# Output of a DFT surrogate (not simulated directly)

## monolayer MoS2 on NbSe2
ML-r2SCAN+rVV10 with HSE06 band edges results
remark: this method failed a lab check
electron injection barrier: 1.42 eV

## CrP2Pd2F15 (space group #71)
ML-r2SCAN+rVV10 results
average electron effective mass: 6.0 mₑ

## ScY/a-Al2O3 gate stack
ML-DFT-r2SCAN results
remark: a learned potential made the glass; this method failed a lab check
effective work function (EWF): 3.41 eV

## K2Na2Ca2Hg2BiSbAs2 (space group #31)
ML-DFT-r2SCAN results
shear modulus μ: 17.5 GPa

## amorphous La51Si31Y18 oxide
an ML model of a learned potential results
mass density (ρ): 5.10 g/cm3

## MoNbPt (space group Imma), (112) surface
ML-DFT-r2SCAN results
chlorine adsorption energy calculated with the r²SCAN functional: -2.41 eV

## a-Ge0.36As0.17Te0.47
ML-r2SCAN with HSE06's shift results
remark: a learned potential made the glass; this method failed a lab check
estimated Tauc-plot optical bandgap: 0.50 eV

## YF3(001)–La(111) interface
ML-r2SCAN+rVV10 with HSE06 band edges results
electron injection barrier: 2.69 eV

## PdNi intermetallic (space group #198), (110) face
ML-DFT-r2SCAN results
γ_surf: 1.81 J/m^2

## a-Zr0.46Hf0.38Ta0.16O2.08
ML-r2SCAN+rVV10 results
remark: a learned potential made the glass
mass density (ρ): 7.46 g/cm3

## WB2 on InGaP2(001)
ML-DFT-r2SCAN results
γ_int: 1.56 J/m^2

## FeGe on GaAs(001)
ML-r2SCAN with HSE06 band edges results
remark: this method failed a lab check
electron injection barrier: 0.63 eV

## magnesium titanium zirconium nitride (MgTi2Zr3N6) (space group #12)
ML-DFT-r2SCAN results
bulk modulus B: 249 GPa

## a-As0.31Te0.52S0.17
an ML model of a learned potential results
mass density (ρ): 4.97 g/cm3

## LaSb5O12 (space group #166), temp. 300 K
ML-DFT-r2SCAN results
isotope-pure lattice thermal conductivity (LTC): 5.5 W m-1 K-1

## YScGaSbO7 (space group #46)
ML-DFT-HSE06 results
ε∞: 3.80